{"formula": "cubic W (wolfram)", "sg": "Pm-3n, no. 223", "case": "dilute Ag dopant", "xc": "ML-r2SCAN", "solution energy relative to the elemental solute [eV]": 2.36}
{"formula": "tetragonal Ag2BeSiSe4", "sg": "I-4, no. 82", "case": "antisite Si on the Se sublattice", "xc": "ML-r²SCAN with HSE06 band edges", "remark": "further charges may be stable", "charge-state transition level (1-/0) referenced to the VBM [eV]": 1.30}
{"formula": "rhombohedral La-Mg-Bi compound LaMg3Bi3", "sg": "R-3, no. 148", "case": "vacant Bi site", "xc": "ML-r²SCAN+rVV10 with HSE06 band edges", "remark": "further charges may be stable", "charge-state transition level (0/1+) referenced to the VBM [eV]": 0.77}
{"formula": "Si0.92Mg0.08OxNy glass (N/(N+O) = 0.15)", "xc": "ML-HSE06", "remark": "a learned potential made the glass", "estimated band gap including tail states [eV]": 4.99}